These calculated values have been blurred a little, so none is exact.

What does approximate HSE06 give for the energy barrier for migration along [1 -1 0] of F hopping between interstitial positions in TiO2 (P42/mnm, rutile, +1 charge state) (remark: At the highest saddle the closed shell isn't the lowest electronic state)? 2.77 eV.
For Al hopping between interstitial positions in Si (+1 charge state), the energy barrier for migration in at least the [1 0 -1] direction expected from approximate HSE06 is about 1.49 eV.
According to approximate r2SCAN, the migration barrier in all three dimensions for Ru hopping between interstitial positions in TiSrO3 (I4/mcm, tetragonal, +1 charge state, unpaired electrons: 1) (remark: The search reached its limit of time before it had tried every likely hop, so a lower path is likelier than usual; The lowest form's or the saddle's largest moves, in the smaller cell and then in HSE06, add up to over 0.8 Å, so HSE06's value is less sure) equals 2.37 eV.
In the case of vacancy-assisted diffusion of substitutional Mg on Hf sites in HfO2 (P21/c, monoclinic, -6 charge state) (remark: The guest and the vacancy have formal charges of one sign, so they may repel, and be kept together only by the definition), the energy barrier for migration along [0 0 1] from approximate r2SCAN is 2.18 eV.
With exchange and correlation described by approximate HSE06, the E_mig within the (0 0 1) plane for Pt hopping between interstitial positions in YOF (R-3m, rhombohedral, neutral) is 1.19 eV.
